Estimates for ideal, clean interfaces

At the surrogate r2SCAN+rVV10 level, Pbcn FeAl3Si2(100) on F-43m YNiSb(110) (remark: this method failed a lab check: work of separation) shows a work of separation W_sep of 2.2 J/m^2.
According to surrogate r2SCAN+rVV10, the AgMg (110)/Ru-terminated RuSi (111) interface (remark: this method has passed no lab check, and failed one on pairs that react) has a work of separation W_sep of 2.66 J/m^2.
At the surrogate r2SCAN+rVV10 level, Pmmn Ag3Sn(100) on Pm-3m YAg(100) shows a work of separation W_sep of 2.38 J/m^2.
According to surrogate r2SCAN+rVV10, Nb5Te4 (110) [I4/m] grown on Cu (110) [Fm-3m] has a work of separation W_sep of 1.55 J/m^2.
According to surrogate r2SCAN+rVV10, Cr2AlC (0001) [P63/mmc] grown on InTe (111) [Fm-3m] has a work of separation W_sep of 2.58 J/m^2.
According to surrogate r2SCAN+rVV10, Ga (111) [Cmce] grown on LiAlGe (110) [F-43m] (remark: this method failed a lab check: work of separation) has a work of separation W_sep of 1.42 J/m^2.
According to surrogate r2SCAN+rVV10, Pm-3m TmMg(110) on Fd-3m Si(100) (remark: this method failed a lab check: work of separation) has a work of separation W_sep of 2.76 J/m^2.
At the surrogate r2SCAN+rVV10 level, LiZn (110) [Fd-3m] grown on ZnSnSb2 (110) [I-42d] (remark: this method failed a lab check: work of separation) shows a work of separation W_sep of 1.54 J/m^2.
At the surrogate r2SCAN+rVV10 level, TbMg (100) [Pm-3m] grown on VN (100) [Fm-3m] shows a work of separation W_sep of 2.69 J/m^2.
According to surrogate r2SCAN+rVV10, HfB2 (10-11) [P6/mmm] grown on TaS2 (0001) [P63/mmc] has a work of separation W_sep of 1.77 J/m^2.
According to surrogate r2SCAN+rVV10, PdCu3 (110) [Pm-3m] grown on LaYO3 (001) [Pnma] (remark: this method failed a lab check: work of separation) has a work of separation W_sep of 1.42 J/m^2.
At the surrogate r2SCAN+rVV10 level, Pt (110) [Fm-3m] grown on La2TiO5 (001) [Pnma] (remark: this method failed a lab check: work of separation) shows a work of separation W_sep of 2.03 J/m^2.
According to surrogate r2SCAN+rVV10, Al(111) on Ta2O5(110) (B-type pentoxide structure) (remark: this method failed a lab check: a work of adhesion's change between two substrates) has a work of separation W_sep of 1.19 J/m^2.
At the surrogate r2SCAN+rVV10 level, YVO4 (100) [I41/amd] grown on InSb (110) [F-43m] shows a work of separation W_sep of 0.63 J/m^2.
At the surrogate r2SCAN+rVV10 level, PtTe (0001) [R-3m] grown on RhSi (100) [P213] shows a work of separation W_sep of 1.22 J/m^2.
According to surrogate r2SCAN+rVV10, Cu (111) [Fm-3m] grown on Pd3Sn (110) [Pm-3m] has a work of separation W_sep of 3.09 J/m^2.
According to surrogate r2SCAN+rVV10, Nb2B3 (010) [Cmcm] grown on AuSn4 (010) [Ccce] has a work of separation W_sep of 2.49 J/m^2.
According to surrogate r2SCAN+rVV10, Co2MnSi (110) [Fm-3m] grown on RuAl2 (111) [Fddd] (remark: this method failed a lab check: work of separation) has a work of separation W_sep of 3.31 J/m^2.
At the surrogate r2SCAN+rVV10 level, MnSb (10-10) [P63/mmc] grown on BaTiO3 (100) [P4mm] (remark: this method failed a lab check: work of separation) shows a work of separation W_sep of 0.62 J/m^2.
According to surrogate r2SCAN+rVV10, Bi4Se3 (0001) [R-3m] grown on AgScSe2 (10-12) [P-3m1] (remark: this method failed a lab check: work of separation) has a work of separation W_sep of 0.42 J/m^2.
According to surrogate r2SCAN+rVV10, CuAl2 (101) [I4/mcm] grown on ScS (100) [Fm-3m] has a work of separation W_sep of 1.16 J/m^2.
According to surrogate r2SCAN+rVV10, FePd (101) [P4/mmm] grown on Ca3PN (110) [Pm-3m] (remark: this method failed a lab check: work of separation) has a work of separation W_sep of 1.34 J/m^2.
At the surrogate r2SCAN+rVV10 level, FeCo (110) [Pm-3m] grown on PtGe (101) [Pnma] shows a work of separation W_sep of 3.44 J/m^2.
At the surrogate r2SCAN+rVV10 level, the La (001)/Mo-terminated SrMoO3 (001) interface (remark: this method has passed no lab check, and failed one on pairs that react) shows a work of separation W_sep of 2.27 J/m^2.
At the surrogate r2SCAN+rVV10 level, Na2S (111) [Fm-3m] grown on BaAl2O4 (0001) [P6322] shows a work of separation W_sep of 1.17 J/m^2.
According to surrogate r2SCAN+rVV10, the AgMg (110)/B-terminated ScB2 (11−21) interface (remark: this method has passed no lab check, and failed one on pairs that react) has a work of separation W_sep of 2.45 J/m^2.
At the surrogate r2SCAN+rVV10 level, NdGa2 (10-12) [P6/mmm] grown on TbHg (100) [Pm-3m] shows a work of separation W_sep of 2.76 J/m^2.
At the surrogate r2SCAN+rVV10 level, the Zr (0001)/YB2 (10−11) interface (remark: this method has passed no lab check, and failed one on pairs that react) shows a work of separation W_sep of 3.16 J/m^2.
At the surrogate r2SCAN+rVV10 level, Fm-3m PaAs(100) on Cmcm TaB(010) shows a work of separation W_sep of 3.38 J/m^2.
At the surrogate r2SCAN+rVV10 level, PtAl (100) [P213] grown on HfZrO4 (001) [P21] [ferroelectric hafnia (100)] (remark: this method failed a lab check: work of separation) shows a work of separation W_sep of 1.84 J/m^2.
According to surrogate r2SCAN+rVV10, V3B2 (201) [P4/mbm] grown on SrRuO3 (010) [Pnma] has a work of separation W_sep of 4.3 J/m^2.
According to surrogate r2SCAN+rVV10, Cu3Au(111) on Ga2O3(11−20) (corundum structure) (remark: this method failed a lab check: a work of adhesion's change between two substrates) has a work of separation W_sep of 1.17 J/m^2.